# Learned estimates of DFT results for real and hypothetical materials

Compound  Symmetry  Case  Method  Remark  Result
amorphous Ni73B27 oxynitride with 43% N  -  -  ML-r2SCAN  a learned potential made the glass  static dielectric constant 12
Mg5CdO6  C2/m  (10-1) face  ML-r2SCAN  -  ionization energy 5.0 eV
DyP5  P21/m  -  ML-r2SCAN  -  hole mass 0.7 m_e
junction between AlGaAs (Al fraction 0.5625) and ZnS0.0625Se0.4375Te0.5, (001) orientation, at the in-plane lattice constant of GaAs  -  -  ML-HSE06 + SOC  this method failed a lab check  hole barrier from the first layer into the second -0.1 eV
In0.125Ga0.875As/AlAs0.8125P0.1875 on InP(110)  -  -  ML-HSE06 + SOC  this method failed a lab check  hole barrier from the first layer into the second 0.6 eV
Sr3Zn2Ga3  Cmcm  (023) face  ML-r2SCAN  -  work function 2.7 eV
Sc3Au4Al7  C2/m  -  ML-r2SCAN  -  energy of formation -0.6 eV/atom
amorphous P0.7Al0.3O2.2/single-layer molybdenum disulfide  -  -  ML-r²SCAN with hybrid band edges  a learned potential made the glass; this method failed a lab check  electron barrier 2.9 eV
scandium  P63/mmc  dilute Ir impurity  ML-r2SCAN  -  heat of solution from its element -1.4 eV
ZrBi3  Pm-3m  -  ML-r2SCAN  -  predicted band gap 0.0 eV
amorphous Hf0.7Sc0.3O1.13N0.48/single-layer tungsten disulfide  -  -  ML-r²SCAN with hybrid band edges  a learned potential made the glass; this method failed a lab check  electron barrier 1.7 eV
bismuth indate  R-3  (5-4-13) face  ML-r2SCAN  -  ionization energy 5.4 eV
MgZnB24C4  Imm2  -  ML-HSE06  -  predicted band gap 2.4 eV
Sr8NbCr6Rh3  P4/mmm  -  ML-r2SCAN  -  plasma frequency 1.9 eV
LiV2O4  Pnma  neutral O vacancy, O-rich  ML-r2SCAN  -  defect formation energy 4.7 eV
single-layer bismuth selenide contacted by silver (110)  -  -  ML-r²SCAN+rVV10  -  unrelaxed work of separation 0.8 J/m²
SrRuIrGa2  I-4m2  -  ML-r2SCAN  -  predicted band gap 0.0 eV
monolayer MoSSe (S side down) on NiTe2  -  -  ML-r²SCAN+rVV10  -  unrelaxed work of separation 0.3 J/m²
LaCuHgSb2O6  P21  -  ML-HSE06  -  electronic permittivity 4.4
Cs3TlSc2S6  C2/m  (101) surface  ML-r2SCAN  -  ionization energy 4.4 eV
Ru3Si7  Im-3m  -  ML-r2SCAN  -  phonon-limited resistivity at 300 K 72 μΩ cm
CuAl (11-2) (C2/m) on top of gallium nitride (11-20) (P63mc), fit 2  -  -  ML-r²SCAN+rVV10 with HSE06 band edges  this method failed a lab check  electron barrier 1.0 eV
Si-Ta-La-O-N glass (cation ratio Si:Ta:La = 61:24:15, N/(N+O) = 0.1)  -  -  ML-r2SCAN  a learned potential made the glass  formation energy -2.8 eV/atom
ZnGaTiN3  C2  -  ML-r2SCAN  without LO-TO splitting  top optical phonon 757 cm-1